Estimated by a model fitted to DFT

[ML-r²SCAN+rVV10] P6_3/mmc RhTe(10-10)/P6_3/mmc YCuO2(11-20) (remark: this method failed a lab check: work of separation): work of separation = 0.7 J/m²
[ML-r²SCAN+rVV10] P-3m1 CaZn2As2(0001)/P2/c ScTaO4(010): work of separation = 0.7 J/m²
[ML-r²SCAN+rVV10] Fm-3m YSe(100)/Fd-3m TiW(100) [bcc (100)]: work of separation = 1.6 J/m²
[ML-r²SCAN+rVV10] Fm-3m Ag(110)/Im-3m Cr(110): work of separation = 2.9 J/m²
[ML-r²SCAN+rVV10] P-3m1 Ta2C(01-11) on Pm-3m YPt3(111): work of separation = 3.6 J/m²
[ML-r²SCAN+rVV10] Fm-3m Ca(100)/Pnma PtGe(011): work of separation = 2.3 J/m²
[ML-r²SCAN+rVV10] Fm-3m ThP(100)/P4_12_12 TeO2(101) (remark: this method failed a lab check: work of separation): work of separation = 2.1 J/m²
[ML-r²SCAN+rVV10] P-4m2 InGaSb2(100) [zincblende (110)]/I4/mmm Bi2O2Se(101): work of separation = 0.3 J/m²
[ML-r²SCAN+rVV10] V(110) on MoSi2(110) (molybdenum disilicide structure) (remark: this method has passed no lab check, and failed one on pairs that react): work of separation = 4.9 J/m²
[ML-r²SCAN+rVV10] P2_13 PtAl(100)/Fd-3m LaRu2(100): work of separation = 3 J/m²
[ML-r²SCAN+rVV10] Pm-3m HoTl(100) on I4/mmm Na4OI2(001) (remark: this method failed a lab check: work of separation): work of separation = 0.5 J/m²
[ML-r²SCAN+rVV10] P-62m Pd2Si(10-10)/Pmn2_1 Cu2CdSiSe4(110) (remark: this method failed a lab check: work of separation): work of separation = 1 J/m²
[ML-r²SCAN+rVV10] R-3m PtCoO2(0001)/Pnma Co2Si(101): work of separation = 5.6 J/m²
[ML-r²SCAN+rVV10] I41md NbAs(101) on P63mc InN(0001)A (remark: this method failed a lab check: work of separation): work of separation = 3.2 J/m²
[ML-r²SCAN+rVV10] Pnnm InS(010)/I-42d CuInTe2(110): work of separation = 0.7 J/m²
[ML-r²SCAN+rVV10] P4/mbm Mo3B2(201)/Fm-3m SrS(100) (remark: this method failed a lab check: work of separation): work of separation = 1.1 J/m²
[ML-r²SCAN+rVV10] Os(0001)/K-ended KMgF3(001) (remark: this method failed a lab check: a work of adhesion's change between two substrates): work of separation = 0.4 J/m²
[ML-r²SCAN+rVV10] Fm-3m YP(100)/Cmc2_1 Ca3Ti2O7(100) (remark: this method failed a lab check: work of separation): work of separation = 1.8 J/m²
[ML-r²SCAN+rVV10] P4/mbm V3B2(201)/Pnma Cr3C2(001): work of separation = 5.5 J/m²
[ML-r²SCAN+rVV10] Pnma Fe3C(010)/Fm-3m Na2Se(110) (remark: this method failed a lab check: work of separation): work of separation = 1.2 J/m²
[ML-r²SCAN+rVV10] F-43m SiGe(110)/Fm-3m K2O(111): work of separation = 0.5 J/m²
[ML-r²SCAN+rVV10] Pnma PtSi(011)/Fm-3m HoTe(100): work of separation = 1.7 J/m²
[ML-r²SCAN+rVV10] Pm-3m TbHg(111)/Immm CsS(010) (remark: this method failed a lab check: work of separation): work of separation = 1.8 J/m²
[ML-r²SCAN+rVV10] P63/mmc PtSb(10-10) on P63/mmc Ta4AlC3(0001): work of separation = 3 J/m²
[ML-r²SCAN+rVV10] P6_3/mmc Tb(10-11)/P6_3/mmc Mg(10-10): work of separation = 1.8 J/m²
[ML-r²SCAN+rVV10] P4/mmm MnPt(101)/P4_2/mnm ZnF2(101) (remark: this method failed a lab check: work of separation): work of separation = 1.3 J/m²
[ML-r²SCAN+rVV10] Pnma Pt3Ge2(100) on Fm-3m SnTe(111) (remark: this method failed a lab check: work of separation): work of separation = 1.3 J/m²
[ML-r²SCAN+rVV10] Cmcm YSi(111)/Fm-3m Rb2S(111) (remark: this method failed a lab check: work of separation): work of separation = 0.4 J/m²
[ML-r²SCAN+rVV10] Pna2_1 ZnSiN2(100)/P-1 Te3SeO8(001): work of separation = 1.2 J/m²
[ML-r²SCAN+rVV10] Pd(001)/Sn-ended Zr2SnC(0001) (remark: this method has passed no lab check, and failed one on pairs that react): work of separation = 4 J/m²
[ML-r²SCAN+rVV10] Pmmn Ag3Sn(001)/R-3m CuRhO2(01-12) (remark: this method failed a lab check: work of separation): work of separation = 1.6 J/m²
[ML-r²SCAN+rVV10] I4/mcm W2B(101) on I4/mmm RbAgO(110) (remark: this method failed a lab check: work of separation): work of separation = 1.4 J/m²